# Estimates from a network trained on simulations for possibly hypothetical materials

[ML-HSE06 with spin–orbit coupling] In0.25Al0.3125Ga0.4375As0.6875Sb0.3125/InAs heterostructure on GaSb(001) (remark: this method failed a lab check): valence-band offset (In0.25Al0.3125Ga0.4375As0.6875Sb0.3125 minus InAs) = 0.25 eV
[ML-HSE06 with spin–orbit coupling] InGaAs (In fraction 0.5625)/InGaSb (In fraction 0.4375) heterostructure on Al0.5625Ga0.4375Sb(001) (remark: this method failed a lab check): valence-band offset (In0.5625Ga0.4375As minus In0.4375Ga0.5625Sb) = -0.51 eV
[ML-HSE06 with spin–orbit coupling] In0.0625Al0.9375As0.6875P0.3125/AlAs0.5P0.5 on Al0.375Ga0.625P(001) (remark: this method failed a lab check): valence-band offset (In0.0625Al0.9375As0.6875P0.3125 minus AlAs0.5P0.5) = 0.21 eV
[ML-HSE06 with spin–orbit coupling] In0.1875Ga0.8125P/AlP on Ge(110) (remark: this method failed a lab check): valence-band offset (In0.1875Ga0.8125P minus AlP) = 0.53 eV